Properties predicted by machine learning for possibly hypothetical materials (not calculations).

When the (010) Sc3Ti2Al3 surface in Cmcm, No. 63 is calculated with ML-r²SCAN, the electron work function is 3.42 eV.

We ran ML-r²SCAN on the (10-11) Fe3GeAl surface in R-3m, No. 166 and found that its electron work function is 4.47 eV.